Estimates, from a fitted model

Table. ML-estimated fundamental band gap [electron volts].
FeBiCl₂O₂ = 2.14
aluminum bismuth selenide AlBi₄Se₈ = 0.64
sodium silver mercury telluride NaAgHgTe₂ = 0.86
ZrPCl = 1.40
SrIr₄In₁.₈Sn₀.₂Ge₄ = 0.25
CsBa2Ta3O10 (space group Pna21) = 3.78
Sr9Ga2Cu6Br6O15 = 1.68
Cd2TeSe = 1.44
Tl₀.₀₅TePb₀.₉₅ = 0.32
gallium copper silver sulfide Ga₂Cu₀.₈Ag₀.₂S₃.₅ = 2.41
K₂Hg₃Ge₂O₈ = 2.97
HfIn24O39 = 3.66
rubidium yttrium gallium sulfide RbY₃Ga₂S₈ = 2.81
silver yttrium oxide AgYO₂ = 3.69
Ga1.04Te0.3Sb0.96 = 0.69
BaSr₀.₉₈Ca₀.₀₂ZnAs₂ = 1.08